Estimated by a model fitted to DFT

[surrogate HSE06] polar orthorhombic HfO2, N on O's site next to interstitial N: association energy for N_O(+2) + N_i(+2) → N_O–N_i(+4) = 1.32 eV